ML-r2SCAN+rVV10 gives triclinic La2Sn2O5 in P-1 a modulus of rigidity of 27.0 GPa.
ML-PBEsol gives monoclinic Mg7Sb18O36 in Pm a modulus of rigidity of 30.1 GPa.